These notes report only estimates from a machine-learned model of what the named methods would give, not calculations or measurements. Some random noise has been added.

The predicted total cluster binding energy for a vacancy with one S and two N on neighbouring lattice sites in Si (remark: all defects neutral), using surrogate HSE06, is 7.6 eV.
Based on surrogate HSE06, the binding energy (cost of moving the two defects far apart, all species neutral) for substitutional Ag directly beside B on the Si sublattice in silicon is estimated at 0.48 eV.
The surrogate HSE06 result for the defect-defect binding energy of the Sc interstitial and the Fe-on-Si substitution on neighbouring sites in SiGe (F-43m) (remark: all defects neutral) is 2.3 eV.
For the C_i defect adjacent to one Co atom in an interstitial position in SiGe (F-43m), we find the surrogate HSE06 binding energy (energy released when two neutral defects form a neutral pair) to be about 1.41 eV.
In the case of the 1NN complex of Au at an interstitial site with Mn at an interstitial site in SiGe, ordered as zinc blende (the real alloy is random), the complex binding energy (sum of the two neutral formation energies minus that of the neutral pair) from surrogate HSE06 is 0.9 eV.
Question: For the defect in germanium made by adding one Au atom in an interstitial position to a vacancy decorated with two N on adjacent substitutional sites (remark: all defects neutral), what is the incremental interstitial binding energy in surrogate HSE06? Answer: 4.3 eV.
When O at an interstitial site bound to a monovacancy with two Se substituted in its first shell in Si (Fd-3m) (remark: all defects neutral) is treated with surrogate HSE06, the binding energy of the added interstitial is about 2.2 eV.
Next is F at an interstitial site immediately neighbouring interstitial Au in Si, where surrogate HSE06 puts the neutral complex binding energy at 1.34 eV.
Going by surrogate HSE06, the trap binding energy (last interstitial only, all species neutral, positive if trapped) for interstitial Pt held at the vacancy-centred S4V cluster in germanium should be 1.6 eV.
With surrogate HSE06, the full dissociation energy (cost of separating the cluster into a vacancy and individual dopants, all neutral) for the B2AlV cluster in silicon is 2.6 eV.
Density functional theory with surrogate HSE06 puts the interstitial-to-cluster binding energy for an interstitial Ru atom added to a dopant-vacancy complex of composition C4V in silicon (remark: all defects neutral) at about 1.1 eV.
Within surrogate HSE06, the pairwise binding energy for Se at a site normally held by Si and one H atom in an interstitial position on neighbouring sites in SiGe (remark: all defects neutral) comes to 1.33 eV.
For reference, the surrogate HSE06 binding energy (separated minus paired, all defects neutral) for one Fe atom in place of a host Si atom adjacent to Co on the Ge sublattice in SiGe (F-43m) is about 0.65 eV.
The pairing energy (isolated neutral defects minus neutral pair, positive if bound) that surrogate HSE06 assigns to the first-neighbour pair formed by Zr occupying one Si site and an interstitial vanadium atom in Si (Fd-3m) is 1.5 eV.
Turning to Te at a site normally held by Si in the first coordination shell of Mn at a site normally held by Si in Si (Fd-3m), the surrogate HSE06 pair binding energy (neutral charge states, negative if unbound) amounts to about 2.8 eV.
In the surrogate HSE06 description of Pt on the Ge sublattice next to H substituting for Si in SiGe, ordered as zinc blende (the real alloy is random), the binding energy (drop in energy from two distant neutral defects to one neutral pair) is 1.82 eV.
